Output of a DFT surrogate for possibly hypothetical materials (not calculations):

| crystal | space group | functional | polaron binding energy for electrons [meV] |
|---|---|---|---|
| Cd2ZnSeS2 | I4/m | ML-r²SCAN | 20 |
| CaSrS<sub>2</sub> | R-3m | ML-r2SCAN+rVV10 and r2SCAN | 67 |
| BeMgSe<sub>2</sub> | Pmc2<sub>1</sub> | ML-r²SCAN | 36 |
| ZrSr<sub>2</sub>O<sub>4</sub> | P2<sub>1</sub>/c | ML-r²SCAN | 160 |
| K2TaSbO6 | P4/mmm | ML-r²SCAN | 125 |
| NaGeSbS<sub>3</sub> | P-1 | ML-r2SCAN+rVV10 and r2SCAN | 37 |
| CrLa<sub>3</sub>S<sub>6</sub> | P4<sub>2</sub>/m | ML-r²SCAN | 57 |
| Ga4SnSb2Se | I-42m | ML-r2SCAN+rVV10 and r2SCAN | 1 |
| LiBeAl2Sb3 | P63 | ML-r²SCAN | 7 |
| TaYO<sub>4</sub> | Ccce | ML-r²SCAN | 209 |
| ZnC<sub>2</sub>Se<sub>2</sub>O<sub>6</sub>F<sub>6</sub> | R-3 | ML-r2SCAN+rVV10 and r2SCAN | 253 |
| aluminate sodalite Al<sub>6</sub>Cd<sub>4</sub>O<sub>12</sub>Te | - | ML-r²SCAN | 91 |
| Bi<sub>2</sub>Sr<sub>3</sub>Si<sub>3</sub>O<sub>12</sub> | Ia-3d | ML-r²SCAN | 216 |
| AsVO<sub>5</sub> | P2<sub>1</sub>/c | ML-r²SCAN | 273 |
| NaGe<sub>4</sub>N<sub>7</sub> | C2/c | ML-r²SCAN | 80 |
| PdGeSeS<sub>2</sub> | C2/m | ML-r2SCAN+rVV10 and r2SCAN | 9 |